Estimates, from a fitted model

# ML-estimated band-gap energy [eV]; ML-estimated modulus of compression [GPa]; ML-estimated Debye temperature [kelvin]
Li<sub>0.4</sub>Cu<sub>1.6</sub>ZnSnS<sub>4</sub>: 1.6 64 306
Y5IO7: 5.0 120 403
NiSn2(ON)2: 1.8 150 400
La<sub>0.75</sub>Y<sub>0.25</sub>HO: 3.4 90 378
LiPO<sub>2</sub>: 6.3 36 422
Rb2P2Se6Ru: 1.6 17 154
Ag<sub>2</sub>TeBr<sub>6</sub>: 2.3 18 124
C<sub>0.92</sub>Si<sub>0.08</sub>O<sub>2</sub>: 8.2 13 270